The numbers that follow are not calculations or measurements: all are machine-learned estimates of what the specified method would give. Some random noise has been added.

Modelling the Se_Si substitutional defect at the plane of contact between magnesium and SiGe(110) (remark: an idealized interface) with estimated r2SCAN, one finds that the segregation energy (dopant energy at the best interface site minus that inside the semiconductor) is -1.94 eV.
What does estimated HSE06 give for the E_bind (neutral defects, isolated defects minus complex) of the Zn_Ga–Ag_Ga center in zinc blende GaP? about 0.42 eV.
Estimated r2SCAN | an interstitial aluminum atom at the buried interface of trivanadium silicide-covered silicon(110) (remark: an idealized interface) | bulk-to-interface transfer energy (dopant energy at the best interface site minus that in the semiconductor) | -2.74 eV
Checked the estimated r2SCAN relaxed adhesion energy (work per area to split the interface, minimized over which surface keeps the impurity) for the interface between tantalum(110) and barium oxide (110) containing hydrogen at 1.09 monolayer coverage (remark: not checked against measurements) and got about 0.7 J/m2.
Note on copper(001)/tin dioxide (110) with zirconium impurities at 1.3e15 cm⁻² between film and substrate (remark: this method failed a lab check: a work of adhesion's change between two substrates): separation energy per unit area (after relaxation, impurity kept on the side that minimizes the energy) with estimated r²SCAN+rVV10 is 1.01 J/m2.
What does estimated HSE06 give for the pairing energy (neutral defects, > 0 is attractive) of interstitial Ru next to interstitial S in monoclinic ZrO2 (P21/c)? 3.3 eV.
What does estimated r²SCAN+rVV10 give for the relaxed work of separation of iridium(111)/molybdenum diboride (01-12) with hydrogen at a coverage of 1/4 ML between film and substrate (remark: this method has passed no lab check, and failed one on pairs that react)? 3.0 J/m2.
If you need the defect binding energy (pair and separate parts all uncharged, positive means bound) for a single sodium adatom as a nearest neighbour of one molybdenum atom adsorbed on the sheet in 1L-MoS2, estimated HSE06 gives about 1.50 eV.
Property: segregation energy (final minus initial energy as the dopant leaves the semiconductor interior for the best interface site); system: the P_Si substitutional defect at the junction of Ta0.7Ga0.3O2.2 and silicon(100) (remark: an idealized interface; a learned potential made the glass); estimated r2SCAN value: -0.6 eV.
As for substitutional bismuth on the Si site at an interface site in the palladium (fcc)/silicon(100) stack (remark: an idealized interface), the interfacial dopant segregation energy with estimated r2SCAN comes out at -1.2 eV.
